Predictions of a model fitted to DFT (not first-principles results).

| Compound | Symmetry | Case | Theory | Remark | Result |
|---|---|---|---|---|---|
| Ho$_4$Y$_4$O$_{11}$F$_2$ | C2/c | (001) surface, from the bulk band edges | ML-DFT-HSE06 | 4f levels left out | IP 6.72 eV |
| BaIr4P12 | Im-3 | (301) surface | ML-r2SCAN+rVV10 | - | specific surface energy 1.45 J/m^2 |
| glassy Si$_{0.85}$Ca$_{0.15}$O$_{1.06}$N$_{0.52}$ | - | - | ML-r2SCAN+rVV10 | a learned potential made the glass | energy of formation ΔE$_f$ -2.34 eV per atom |
| Al(100)/ML PdSe$_2$ junction | - | - | ML-r2SCAN+rVV10 | - | ideal work of separation (unrelaxed) 3.68 J/m^2 |
| glassy As$_{51}$Mg$_{34}$Sb$_{15}$ | - | - | ML-DFT-r2SCAN | a learned potential made the glass | ε(0) 17.7 |
| SrLu$_2$S$_4$ | Pnma | (001) surface, from the bulk band edges | ML-r2SCAN+rVV10 | - | IP 5.93 eV |
| Ba$_5$Ta$_2$O$_9$Cl$_2$ | P6$_3$/mmc | neutral missing O atom (VO), O-rich regime | ML-DFT-r2SCAN | - | defect formation energy 6.13 eV |
| Na$_2$Sr$_3$PaS$_6$ | C2/m | Pa vacancy (v$_{Pa}$) diffusion, ion charge: 1, path: the easiest | ML-r2SCAN+rVV10 on a learned potential's paths | - | E$_m$ 2.53 eV |